These calculated values have been blurred a little, so none is exact

polar orthorhombic HfO2, N on O's site next to Ta on Hf's site by approximate HSE06 (remark: the host may rearrange around N_O–Ta_Hf(+6); N_O–Ta_Hf(+6) may not be converged) → location of ε(+6/+4) above the valence band edge 1.01 eV